{"compound": "LiCoV4O8", "space_group": "R-3m", "system": "(11-20) surface", "method": "ML-r²SCAN", "surface energy γ [J m-2]": 1.42}
{"compound": "Ag2Nb3AsS6", "space_group": "Amm2", "system": "(100) surface", "method": "ML-r²SCAN", "surface energy γ [J m-2]": 0.39}
{"compound": "rhombohedral Bi2CoAsTe6(10-11) surface", "space_group": "R3", "method": "ML-r2SCAN+rVV10", "surface energy γ [J m-2]": 0.40}
{"compound": "NbFe7", "space_group": "P-6m2", "system": "(0001) surface", "method": "ML-r²SCAN", "surface energy γ [J m-2]": 2.35}
{"compound": "monoclinic KNaSi2O5(0 0 1) surface", "space_group": "P2_1/c", "method": "ML-r2SCAN+rVV10", "surface energy γ [J m-2]": 0.60}
{"compound": "CaPr3O4", "space_group": "R-3m", "system": "(01-15) surface", "method": "ML-r²SCAN", "surface energy γ [J m-2]": 0.95}
{"compound": "trigonal Hf2ZrO6(10-11) surface", "space_group": "P-31m", "method": "ML-r²SCAN", "surface energy γ [J m-2]": 1.23}
{"compound": "triclinic Sc3UNi11Pd3(0 1 0) surface", "space_group": "P-1", "method": "ML-r²SCAN", "surface energy γ [J m-2]": 1.95}